Surrogate-model predictions

crystal	case	theory	pair binding energy (F_Si(+1) + H_i(+1) → F_Si–H_i(+2)) [eV]
diamond cubic Si	complex of fluorine at a silicon site and a hydrogen atom at an interstitial site	ML-estimated HSE06	2.18